Estimated by a model fitted to DFT

| compound | space group | system | functional | result |
|---|---|---|---|---|
| fluorite-type NiSi2 | - | F on Ni moving with a neighbouring V_Ni | ML-r2SCAN | migration enthalpy 2.89 eV |
| zinc-blende GaSb | - | vacancy-mediated Sc_Ga (V_Ga partner) [+3] | surrogate HSE06 | migration barrier 1.75 eV |
| CaF2 | - | diffusing Si interstitials with charge +2, fluorite-type | estimated r2SCAN | rate-limiting migration barrier 1.46 eV |
| AlAs | - | Si(Al) diffusing via V(Al) in the -2 charge state, zinc-blende | ML-r2SCAN | migration barrier 2.34 eV |
| zircon, ZrSiO4 | - | Pd(i) in charge state +1 | surrogate r2SCAN | diffusion barrier 0.38 eV |
| GaAs | - | 0 state of O(i), zinc-blende | ML-estimated r2SCAN | migration enthalpy 1.92 eV |
| silicon | - | Re interstitial [0] | estimated HSE06 | energy barrier for diffusion (excluding formation) 1.55 eV |
| Y2O3 | Ia-3 | interstitial Ge in the +2 charge state, bixbyite | ML-r2SCAN | migration barrier 1.62 eV |
| anatase TiO2 | - | +3 state of interstitial P atoms | ML-estimated HSE06 | kinetic barrier to long-range diffusion 1.71 eV |
| YOF | R-3m | Ar atom at an interstitial site in charge state 0, rhombohedral | surrogate HSE06 | diffusion barrier 1.32 eV |
| GeO2 | P3121 | interstitially diffusing I in charge state -1, α-quartz | ML-r2SCAN | kinetic barrier to long-range diffusion 0.35 eV |
| SiC | P63mc | Mo_Si + V_Si complex in charge state -2, 4H | surrogate r2SCAN | energy barrier for diffusion (excluding formation) 3.86 eV |